Machine-learning estimates, not calculations

a rhombohedral InSe(0001)/BaB2O4(11-20) stack was studied in ML-estimated r²SCAN+rVV10, where its work of separation (WoS) equals 0.29 J m-2.
P63mc AlN(10-10) on Ima2 Ca2Al2O5(010) was studied in ML-estimated r²SCAN+rVV10, where its work of separation (WoS) equals 2.99 J m-2.
a tetragonal MoO2(001)/YbIn(110) stack was studied in ML-estimated r²SCAN+rVV10, where its work of separation (WoS) equals 2.01 J m-2.
Within ML-estimated r²SCAN+rVV10, a LiTl(100)/RbBr(100) stack (remark: this method failed a lab check: work of separation) is found to have a work of separation (WoS) of 0.31 J m-2.